Formula; Method; Remark; Conduction band offset (second layer relative to the first layer) [eV]
HgxCd1−xSe (x = 0.1875)–InAs heterointerface, (001) orientation, at the in-plane lattice constant of GaSb; ML-HSE06+SOC; this method failed a lab check; -0.12
AlAs1−xPx (x = 0.75)–AlP heterointerface, (001) orientation, at the in-plane lattice constant of GaAs; ML-HSE06+SOC; this method failed a lab check; -0.09